Surrogate-model predictions

With ML-estimated r2SCAN+rVV10, we obtain for cubic ZnS(100) covered by tetragonal ZnSiAs₂(100) an interface separation energy of 0.63 J/m2.
Calculations on SiC(111)B [F4̄3m] covered by rhombohedral RbDyO₂(0001) with ML-estimated r2SCAN+rVV10 yield an interface separation energy of 0.68 J/m2.
With ML-estimated r2SCAN+rVV10, we obtain for rhombohedral InF₃(0001) covered by rhombohedral CdCl₂(0001) an interface separation energy of 0.1 J/m2.
With ML-estimated r2SCAN+rVV10, we obtain for cubic ScPdSb(110) covered by L21 Co₂MnAl(110) (remark: this method failed a lab check: work of separation) an interface separation energy of 2.67 J/m2.
Calculations on orthorhombic K₂PtS₂(011) covered by rhombohedral Pt₃Te₄(0001) with ML-estimated r2SCAN+rVV10 (remark: this method failed a lab check: work of separation) yield an interface separation energy of 0.41 J/m2.
With ML-estimated r2SCAN+rVV10, we obtain for perovskite CaSnO₃(001) covered by cubic Na₂Se(110) an interface separation energy of 0.89 J/m2.
With ML-estimated r2SCAN+rVV10, we obtain for P42/mnm RuO2(100) on Fd-3m LaPt2(110) an interface separation energy of 3.62 J/m2.
With ML-estimated r2SCAN+rVV10, we obtain for hexagonal SrPd₅(0001) covered by α-Al(111) an interface separation energy of 4.3 J/m2.
Calculations on 1:2 ordered perovskite Ba₃MgNb₂O₉(0001) covered by trigonal Ti₂O(0001) with ML-estimated r2SCAN+rVV10 (remark: this method failed a lab check: work of separation) yield an interface separation energy of 2.25 J/m2.
Calculations on rhombohedral RbErO₂(101̄4) covered by tetragonal NbAs(103) with ML-estimated r2SCAN+rVV10 (remark: this method failed a lab check: work of separation) yield an interface separation energy of 0.91 J/m2.
Calculations on orthorhombic SrN₆(001) covered by cubic GaP(110) with ML-estimated r2SCAN+rVV10 yield an interface separation energy of 0.59 J/m2.
Calculations on cubic CoSi₂(111) covered by tetragonal Hf₃Ge₂(110) with ML-estimated r2SCAN+rVV10 yield an interface separation energy of 3.62 J/m2.